Output of a DFT surrogate (not simulated directly).

We ran ML-r2SCAN with HSE06 band edges on Mg on the Sb site (Mg$_{Sb}$) in Mg$_{2}$Sb$_{2}$O$_{7}$ (P2$_{1}$/c, no. 14) (remark: further charges may be stable) and found that its trap level E$_{t}$ − E$_{v}$ (0/+) is 0.81 eV.
When CuPd(110) on fluorite-type BaF$_{2}$(111) is calculated with ML-r2SCAN+rVV10 (remark: this method failed a lab check), the work of interfacial separation per unit area is 0.60 J/m2.
We ran ML-r2SCAN with HSE06's shift on amorphous Si48La41Al11 oxide (remark: a learned potential made the glass; this method failed a lab check) and found that its estimated Tauc-plot optical bandgap is 6.37 eV.
We ran ML-r2SCAN with HSE06 band edges on La$_{2}$Sn$_{5}$/Si(001), with segregated La (remark: this method failed a lab check) and found that its E$_{c}$ − E$_{F}$ at the interface is 0.26 eV.
When Tc$_{2}$PS$_{2}$ (P6$_{3}$/mmc, no. 194) is calculated with ML-r2SCAN, the estimated band gap E$_{g}$ is 0.00 eV.
We ran ML-r2SCAN with hybrid band edges on amorphous Ti0.8Y0.2O1.9 on monolayer WSe2 (remark: a learned potential made the glass; this method failed a lab check) and found that its conduction-band offset ΔE$_{c}$ (Ti$_{0.8}$Y$_{0.2}$O$_{1.9}$ relative to WSe$_{2}$) is 0.09 eV.
We ran ML-r2SCAN+rVV10 with HSE06 band edges on the cubic BaTe(100)/orthorhombic SrY$_{2}$O$_{4}$(100) interface and found that its valence band offset E$_{v}$(BaTe) − E$_{v}$(SrY$_{2}$O$_{4}$) is 1.77 eV.
We ran ML-r2SCAN on LaZn$_{2}$VO$_{6}$ (P-1, no. 2) and found that its high-frequency dielectric constant ε$_{∞}$ (r2SCAN) is 4.12.